Estimates, from a fitted model

# ML-estimated band gap energy [eV]; ML-estimated thermal conductivity [W/(cm K)]; ML-estimated volume per atom [Å³]
Cd0.86Zn0.14Se [F-43m], 1.79 0.0329 27
B1.85Al0.15Se3, 2.24 0.0401 21
Cs2CGeBr6, 2.08 0.00443 35
RbEr0.1La0.9S2, 3.75 0.0175 30
Sb5BrO7, 2.87 0.0138 18.3
GaSb0.15As0.85, 1.03 0.117 24
K2Tb0.6Gd1.4Sb2Se9, 1.21 0.0067 29
Ta0.1Nb1.9Tl4S11, 1.75 0.0079 26
La0.44Bi1.56S3, 0.90 0.0064 25
LiBi3PbS6, 0.79 0.0068 24
Al3W(ClO2)3, 4.01 0.0364 16.0
BaMgSO, 4.15 0.0266 20
Tl2AgPS4, 2.37 0.00445 24
Nd3InSe6, 1.43 0.0085 26
Cs0.8Na0.2EuGeS4, 1.83 0.0116 27
Sm2YScO6, 5.21 0.0207 13.6